Properties predicted by machine learning for real and hypothetical materials (not simulated directly)

[ML-r2SCAN] Ca14ZnNi (space group Amm2): solar absorptance of an opaque sample = 27.2 %
[ML-r2SCAN] ScCo₂CP (space group I-42m): solar absorptance of an opaque sample = 46.7 %
[ML-r2SCAN] Ca₂Zr₆Pt₃ (space group P-62m): solar absorptance of an opaque sample = 43.2 %
[ML-r2SCAN] Eu₆Mg₆Ag₂Ir (space group P4/mbm): solar absorptance of an opaque sample = 36.0 %
[ML-r2SCAN] Ca₂Mg₃In (space group Fmmm): solar absorptance of an opaque sample = 29.2 %
[ML-r2SCAN] Hf4InC2Bi (space group P-6m2): solar absorptance of an opaque sample = 42.6 %
[ML-r2SCAN] La17Co42Ni4B7 (space group Imm2): solar absorptance of an opaque sample = 41.2 %
[ML-r2SCAN] Sb₁₂Fe₅ (space group I4/m): solar absorptance of an opaque sample = 41.8 %
[ML-r2SCAN] La₂MgZr₄As₃ (space group P-4m2): solar absorptance of an opaque sample = 48.4 %
[ML-r2SCAN] Si₂RuZnN (space group P4/mmm): solar absorptance of an opaque sample = 48.7 %
[ML-r2SCAN] TiTaV (space group Cmcm): solar absorptance of an opaque sample = 38.2 %
[ML-r2SCAN] Pt₅NiZn₄ (space group R3m): solar absorptance of an opaque sample = 33.9 %
[ML-r2SCAN] Sr₂PdAlO₆ (space group I4/m): solar absorptance of an opaque sample = 77.0 %
[ML-r2SCAN] PuTlNi₇Te₉S₃ (space group R3m): solar absorptance of an opaque sample = 50.0 %
[ML-r2SCAN] Y3Cu4Pb2Si2 (space group P4mm): solar absorptance of an opaque sample = 46.3 %
[ML-r2SCAN] NpAu₄ (space group I4/m): solar absorptance of an opaque sample = 40.9 %